Surrogate-model predictions

According to ML-predicted r2SCAN+rVV10, P4/mmm MnGa(001) on Cmcm ZrSi(010) has a work of separation of 3.21 J/m².
According to ML-predicted r2SCAN+rVV10, Co2MnGa(100) grown on HfB2(11-20) has a work of separation of 4.85 J/m².
At the ML-predicted r2SCAN+rVV10 level, TiGa3(101) grown on NaCl(100) (remark: this method failed a lab check: work of separation) shows a work of separation of 0.34 J/m².
According to ML-predicted r2SCAN+rVV10, Ga2Te5(100) grown on Bi2O2Te(101) has a work of separation of 0.32 J/m².
According to ML-predicted r2SCAN+rVV10, TiIr3(110) grown on hexagonal YSi2(11-20) has a work of separation of 4.23 J/m².
According to ML-predicted r2SCAN+rVV10, LuMg(111) grown on ZrRu(111) has a work of separation of 4.32 J/m².
According to ML-predicted r2SCAN+rVV10, Re(0001)/orthorhombic perovskite-structured YAlO3(100) (remark: this method failed a lab check: a work of adhesion's change between two substrates) has a work of separation of 1.6 J/m².
At the ML-predicted r2SCAN+rVV10 level, BaMg2P2(0001) grown on Zr2N2S(0001) shows a work of separation of 0.86 J/m².
According to ML-predicted r2SCAN+rVV10, Li(110) grown on LiGa(111) has a work of separation of 1.13 J/m².
According to ML-predicted r2SCAN+rVV10, I4/mmm Pt2Si(112) on I4/mcm Mo5Si3(110) has a work of separation of 3.46 J/m².
At the ML-predicted r2SCAN+rVV10 level, CoSn2(100) grown on Sn(110) shows a work of separation of 1.28 J/m².
According to ML-predicted r2SCAN+rVV10, WS2(0001) grown on MnO2(110) has a work of separation of 0.41 J/m².
At the ML-predicted r2SCAN+rVV10 level, YIr2(111) grown on HfB2(0001) shows a work of separation of 5.31 J/m².
At the ML-predicted r2SCAN+rVV10 level, YSi(010) grown on MnO2(100) (remark: this method failed a lab check: work of separation) shows a work of separation of 3.42 J/m².
At the ML-predicted r2SCAN+rVV10 level, I4/mcm V5Si3(100) on P4/nmm SrHCl(001) (remark: this method failed a lab check: work of separation) shows a work of separation of 0.67 J/m².
At the ML-predicted r2SCAN+rVV10 level, ZrC(100) grown on LiTl(100) shows a work of separation of 1.94 J/m².